Machine-learning estimates, not calculations

With ML-HSE06, we obtain for a complex of a single Cr atom replacing C and Ga at a site normally held by C at nearest-neighbour separation in 3C-SiC an association energy for Cr_C(+1) + Ga_C(0) → Cr_C–Ga_C(+1) of 1.2 eV.